Task: estimate the ML-DFT-r2SCAN result for AgCaS$_3$ (Cc).
Answer: vibrational free energy at 600 K -159 meV/atom

Task: estimate the ML-DFT-r2SCAN result for Cu2MgTiO4 (C2).
Answer: maximum d$_{33}$ over all directions 3.7 pC/N

Task: estimate the ML-DFT-r2SCAN result for PtSn$_7$Cu$_4$Zr$_3$Ba$_2$ (I$\bar{4}$).
Answer: atomic volume 23.5 Å³ per atom

Q: What does ML-DFT-r2SCAN give for Ca$_6$Zn$_7$Ga$_7$Sb$_9$Pt$_5$ (Cm)?
A: The ε$_2$ at 5 eV excluding the intraband (Drude) term is 7.99.

Q: What does ML-DFT-r2SCAN give for SnBi$_2$CdO$_6$ (R3)?
A: The κ$_{min}$ is 0.667 W/(m·K).

Q: What does ML-r2SCAN+rVV10 give for Sc2Se3S (P1)?
A: The vibrational free energy at 50 K is 31.8 meV/atom.

Task: estimate the ML-DFT-r2SCAN result for LaAsGe2 (Pnma).
Answer: lowest volume plasmon energy E$_p$ 14.5 eV

Task: estimate the ML-DFT-r2SCAN result for AlScLa (P$\bar{6}$2m).
Answer: maximum ρλ over the transport axes 42.0 ×10⁻¹⁶ Ω m²

Q: What does ML-HSE06+SOC give for GaAs$_{0.125}$P$_{0.875}$/AlAs$_{0.3125}$P$_{0.6875}$ on Al$_{0.3125}$Ga$_{0.6875}$P(001)?
A: The predicted energy gap of the second layer is 1.95 eV.

Q: What does ML-r2SCAN+rVV10 give for Ag2CdSnSe2S2 (C2)?
A: The electron DOS effective mass is 0.090 m₀.

Q: What does ML-DFT-r2SCAN give for AlRh$_2$Mg (P4/mmm)?
A: The wavelength of the reflectance dip is 577 nm.

Task: estimate the ML-r2SCAN+rVV10 shifted to the HSE06 gap result for TlCsSe (P4/nmm).
Answer: ordinary-ray index of refraction at a wavelength of 589 nm 3.00